{"formula": "monoclinic BiAl2GaS6", "sg": "P21/m, monoclinic", "case": "gallium on the aluminum site, defect formation energy minimized over growth conditions", "xc": "ML-r²SCAN+rVV10 with HSE06 band edges", "remark": "further charges may be stable", "ΔEf(q = 0) with the Fermi energy at the VBM [eV]": 0.1}
{"formula": "monoclinic K2Te4O9", "sg": "P21/c, monoclinic", "case": "tellurium on the potassium site, defect formation energy minimized over growth conditions", "xc": "ML-r²SCAN with HSE06 band edges", "remark": "further charges may be stable", "ΔEf(q = 0) with the Fermi energy at the VBM [eV]": 2.1}
{"formula": "triclinic Nb2S9", "sg": "P-1, triclinic", "case": "interstitial hydrogen, defect formation energy minimized over growth conditions", "xc": "ML-r²SCAN+rVV10 with HSE06 band edges", "remark": "further charges may be stable", "ΔEf(q = 0) with the Fermi energy at the VBM [eV]": 1.1}
{"formula": "hexagonal Bi3(TeO6)(BO3)", "sg": "P63, hexagonal", "case": "silicon replacing boron, defect formation energy minimized over growth conditions", "xc": "ML-r²SCAN with HSE06 band edges", "remark": "further charges may be stable", "ΔEf(q = 0) with the Fermi energy at the VBM [eV]": 2.7}
{"formula": "tetragonal BaSe3", "sg": "P-421m, tetragonal", "case": "phosphorus replacing selenium, defect formation energy minimized over growth conditions", "xc": "ML-r²SCAN+rVV10 with HSE06 band edges", "remark": "further charges may be stable", "ΔEf(q = 0) with the Fermi energy at the VBM [eV]": 1.5}
{"formula": "tetragonal In2SSe2", "sg": "I41md, tetragonal", "case": "vacant selenium site, defect formation energy minimized over growth conditions", "xc": "ML-r²SCAN+rVV10 with HSE06 band edges", "remark": "further charges may be stable", "ΔEf(q = 0) with the Fermi energy at the VBM [eV]": 1.3}
{"formula": "tetragonal ordered Cd0.2Zn0.8Se", "sg": "I-4m2, tetragonal", "case": "praseodymium replacing cadmium, defect formation energy minimized over growth conditions", "xc": "ML-r²SCAN with HSE06 band edges", "remark": "further charges may be stable", "ΔEf(q = 0) with the Fermi energy at the VBM [eV]": 2.2}
{"formula": "trigonal Na3HoSb2", "sg": "P-3m1, trigonal", "case": "calcium replacing holmium, defect formation energy minimized over growth conditions", "xc": "ML-r²SCAN with HSE06 band edges", "remark": "further charges may be stable", "ΔEf(q = 0) with the Fermi energy at the VBM [eV]": 0.3}
{"formula": "trigonal CaMg2N2", "sg": "P-3m1, trigonal", "case": "cobalt replacing magnesium, defect formation energy minimized over growth conditions", "xc": "ML-r²SCAN with HSE06 band edges", "remark": "further charges may be stable", "ΔEf(q = 0) with the Fermi energy at the VBM [eV]": 0.9}
{"formula": "orthorhombic Mg2C3", "sg": "Pnnm, orthorhombic", "case": "boron replacing carbon, defect formation energy minimized over growth conditions", "xc": "ML-r²SCAN with HSE06 band edges", "remark": "further charges may be stable", "ΔEf(q = 0) with the Fermi energy at the VBM [eV]": 1.2}
{"formula": "monoclinic LaCuTeS", "sg": "P21/c, monoclinic", "case": "fluorine replacing tellurium, defect formation energy minimized over growth conditions", "xc": "ML-r²SCAN with HSE06 band edges", "remark": "further charges may be stable", "ΔEf(q = 0) with the Fermi energy at the VBM [eV]": 2.7}
{"formula": "Na2Cu4S3", "sg": "C2/m", "case": "P on S's site, in the growth that favours it most", "xc": "ML-r²SCAN with HSE06 band edges", "remark": "further charges may be stable", "ΔEf(q = 0) with the Fermi energy at the VBM [eV]": 1.1}
{"formula": "orthorhombic Cu2ZnGeSe2S2", "sg": "Pmn21, orthorhombic", "case": "arsenic replacing germanium, defect formation energy minimized over growth conditions", "xc": "ML-r²SCAN with HSE06 band edges", "remark": "further charges may be stable", "ΔEf(q = 0) with the Fermi energy at the VBM [eV]": 1.5}
{"formula": "tetragonal Ca2SiO4", "sg": "I4/mmm, tetragonal", "case": "nitrogen replacing oxygen, defect formation energy minimized over growth conditions", "xc": "ML-r²SCAN with HSE06 band edges", "remark": "further charges may be stable", "ΔEf(q = 0) with the Fermi energy at the VBM [eV]": 1.9}
{"formula": "orthorhombic Sr2GeO4", "sg": "Fddd, orthorhombic", "case": "aluminum replacing germanium, defect formation energy minimized over growth conditions", "xc": "ML-r²SCAN with HSE06 band edges", "remark": "further charges may be stable", "ΔEf(q = 0) with the Fermi energy at the VBM [eV]": 1.2}
{"formula": "rhombohedral RbDyS2", "sg": "R-3m, rhombohedral", "case": "nitrogen replacing sulfur, defect formation energy minimized over growth conditions", "xc": "ML-r²SCAN+rVV10 with HSE06 band edges", "remark": "further charges may be stable", "ΔEf(q = 0) with the Fermi energy at the VBM [eV]": 2.3}
{"formula": "K2CdO2", "sg": "Pbcn", "case": "Cl on O's site, in the growth that favours it most", "xc": "ML-r²SCAN with HSE06 band edges", "remark": "further charges may be stable", "ΔEf(q = 0) with the Fermi energy at the VBM [eV]": 2.3}
{"formula": "Na2CeSi2O7", "sg": "P-1", "case": "Ce vacancy, in the growth that favours it most", "xc": "ML-r²SCAN with HSE06 band edges", "remark": "further charges may be stable", "ΔEf(q = 0) with the Fermi energy at the VBM [eV]": 6.7}
{"formula": "Tm3B5O12", "sg": "Pmna", "case": "Th on Tm's site, in the growth that favours it most", "xc": "ML-r²SCAN with HSE06 band edges", "remark": "further charges may be stable", "ΔEf(q = 0) with the Fermi energy at the VBM [eV]": 2.1}
{"formula": "monoclinic LiSm2YTe5", "sg": "P2/c, monoclinic", "case": "zirconium replacing yttrium, defect formation energy minimized over growth conditions", "xc": "ML-r²SCAN+rVV10 with HSE06 band edges", "remark": "further charges may be stable", "ΔEf(q = 0) with the Fermi energy at the VBM [eV]": 0.6}
{"formula": "monoclinic Zn3SeS2", "sg": "Cc, monoclinic", "case": "vacant selenium site, defect formation energy minimized over growth conditions", "xc": "ML-r²SCAN with HSE06 band edges", "remark": "further charges may be stable", "ΔEf(q = 0) with the Fermi energy at the VBM [eV]": 2.3}
{"formula": "monoclinic Na3ScF6", "sg": "P21/c, monoclinic", "case": "interstitial hydrogen, defect formation energy minimized over growth conditions", "xc": "ML-r²SCAN with HSE06 band edges", "remark": "further charges may be stable", "ΔEf(q = 0) with the Fermi energy at the VBM [eV]": 3.1}
{"formula": "monoclinic BaBi2O4", "sg": "C2/m, monoclinic", "case": "fluorine replacing oxygen, defect formation energy minimized over growth conditions", "xc": "ML-r²SCAN+rVV10 with HSE06 band edges", "remark": "further charges may be stable", "ΔEf(q = 0) with the Fermi energy at the VBM [eV]": 1.6}
{"formula": "orthorhombic ordered InAs0.75P0.25", "sg": "Pmm2, orthorhombic", "case": "chromium replacing indium, defect formation energy minimized over growth conditions", "xc": "ML-r²SCAN+rVV10 with HSE06 band edges", "remark": "further charges may be stable", "ΔEf(q = 0) with the Fermi energy at the VBM [eV]": 1.7}